At the ML-r2SCAN+rVV10 level, melt-quenched amorphous Se₇₃Zr₁₅Te₁₂ (remark: a learned potential made the glass) shows a mass density of 4.7 g cm⁻³.
At the ML-r2SCAN+rVV10 level, melt-quenched amorphous Ti₀.₇₂Al₀.₂₈O₁.₇₂N₀.₀₉ (remark: a learned potential made the glass) shows a mass density of 3.8 g cm⁻³.
At the ML-r2SCAN+rVV10 level, melt-quenched amorphous Se₅₂Sr₃₈Te₁₀ (remark: a learned potential made the glass) shows a mass density of 4.8 g cm⁻³.
At the ML-r2SCAN+rVV10 level, amorphous Ta44Si29Al27 oxide (remark: a learned potential made the glass) shows a mass density of 5.0 g cm⁻³.
According to ML-r2SCAN+rVV10, melt-quenched amorphous Ge₄₄Te₃₉Al₁₇ (remark: a learned potential made the glass) has a mass density of 5.1 g cm⁻³.
According to ML-r2SCAN+rVV10, melt-quenched amorphous Te₆₅Sb₂₂P₁₃ (remark: a learned potential made the glass) has a mass density of 5.6 g cm⁻³.
At the ML-r2SCAN level, a-Ga₆₁Ta₂₂Ni₁₇ (remark: a learned potential made the glass) shows a mass density of 9.8 g cm⁻³.
At the ML-r2SCAN level, a-Zr₇₂Ta₂₈ (remark: a learned potential made the glass) shows a mass density of 8.8 g cm⁻³.
At the ML-r2SCAN+rVV10 level, melt-quenched amorphous Si₀.₈Sr₀.₂O₁.₃₅N₀.₃ (remark: a learned potential made the glass) shows a mass density of 2.9 g cm⁻³.
At the ML-r2SCAN+rVV10 level, melt-quenched amorphous ZrO₂-SiO₂-Ta₂O₅ (molar ratio 83.9:12.4:3.6) (remark: a learned potential made the glass) shows a mass density of 5.4 g cm⁻³.
According to ML-r2SCAN+rVV10, melt-quenched amorphous Ga₂O₃-SnO₂-ZrO₂-In₂O₃ (molar ratio 25.5:35.9:26.2:12.4) (remark: a learned potential made the glass) has a mass density of 6.0 g cm⁻³.
According to ML-r2SCAN+rVV10, melt-quenched amorphous S₆₂As₂₈Zn₁₀ (remark: a learned potential made the glass) has a mass density of 3.1 g cm⁻³.
According to ML-r2SCAN+rVV10, melt-quenched amorphous HfO₂-Nb₂O₅ (molar ratio 79.5:20.5) (remark: a learned potential made the glass) has a mass density of 7.6 g cm⁻³.
According to ML-r2SCAN+rVV10, melt-quenched amorphous WO₃-Sc₂O₃ (molar ratio 90.7:9.3) (remark: a learned potential made the glass) has a mass density of 5.3 g cm⁻³.
At the ML-r2SCAN+rVV10 level, melt-quenched amorphous HfO₂-Ta₂O₅-MgO (molar ratio 68.5:12.4:19.1) (remark: a learned potential made the glass) shows a mass density of 8.5 g cm⁻³.
At the ML-r2SCAN level, a-W₄₀Ta₂₇Al₁₈Si₁₅ (remark: a learned potential made the glass) shows a mass density of 13.6 g cm⁻³.
According to ML-r2SCAN+rVV10, melt-quenched amorphous SiO₂-CaO-P₂O₅-Al₂O₃ (molar ratio 57.1:28.6:12:2.3) (remark: a learned potential made the glass) has a mass density of 2.6 g cm⁻³.
At the ML-r2SCAN+rVV10 level, melt-quenched amorphous Ga₂O₃-ZnO-HfO₂-SiO₂ (molar ratio 29.9:29.9:28.6:11.7) (remark: a learned potential made the glass) shows a mass density of 6.1 g cm⁻³.
At the ML-r2SCAN+rVV10 level, melt-quenched amorphous SiO₂-Al₂O₃-TeO₂-B₂O₃ (molar ratio 77:12.6:8:2.3) (remark: a learned potential made the glass) shows a mass density of 2.6 g cm⁻³.
According to ML-r2SCAN+rVV10, melt-quenched amorphous Si₀.₇₃Al₀.₁₅La₀.₁₂O₁.₃₁N₀.₃₇ (remark: a learned potential made the glass) has a mass density of 3.2 g cm⁻³.
According to ML-r2SCAN+rVV10, amorphous Nb87Ti13 oxynitride with 90% N (remark: a learned potential made the glass) has a mass density of 5.2 g cm⁻³.
At the ML-r2SCAN+rVV10 level, amorphous Al41As40Hf19 oxide (remark: a learned potential made the glass) shows a mass density of 4.9 g cm⁻³.
According to ML-r2SCAN+rVV10, melt-quenched amorphous Te₆₉In₃₁ (remark: a learned potential made the glass) has a mass density of 5.7 g cm⁻³.
At the ML-r2SCAN+rVV10 level, melt-quenched amorphous SiO₂-BaO-ZrO₂ (molar ratio 52:34:14) (remark: a learned potential made the glass) shows a mass density of 4.0 g cm⁻³.
According to ML-r2SCAN+rVV10, melt-quenched amorphous SnO₂-Ga₂O₃-In₂O₃ (22.9 mol% Ga₂O₃ and 4.5 mol% In₂O₃, balance SnO₂) (remark: a learned potential made the glass) has a mass density of 6.3 g cm⁻³.
At the ML-r2SCAN+rVV10 level, melt-quenched amorphous Te₄₂S₄₂Zn₁₆ (remark: a learned potential made the glass) shows a mass density of 4.5 g cm⁻³.
At the ML-r2SCAN+rVV10 level, melt-quenched amorphous SnO₂-SiO₂-Al₂O₃ (molar ratio 72.8:18.5:8.7) (remark: a learned potential made the glass) shows a mass density of 5.4 g cm⁻³.
At the ML-r2SCAN+rVV10 level, amorphous Pb56Al28Zr12B4 oxynitride with 46% N (remark: a learned potential made the glass) shows a mass density of 6.5 g cm⁻³.
According to ML-r2SCAN+rVV10, melt-quenched amorphous Al₂O₃-B₂O₃-BaO (molar ratio 75.2:15.2:9.5) (remark: a learned potential made the glass) has a mass density of 3.2 g cm⁻³.
According to ML-r2SCAN+rVV10, amorphous Si65Al19Zr16 oxynitride with 39% N (remark: a learned potential made the glass) has a mass density of 3.3 g cm⁻³.
At the ML-r2SCAN+rVV10 level, melt-quenched amorphous Te₄₃Ge₂₃Si₂₀Sn₁₄ (remark: a learned potential made the glass) shows a mass density of 5.1 g cm⁻³.
According to ML-r2SCAN+rVV10, melt-quenched amorphous Se₄₈Sn₄₃Ge₉ (remark: a learned potential made the glass) has a mass density of 5.3 g cm⁻³.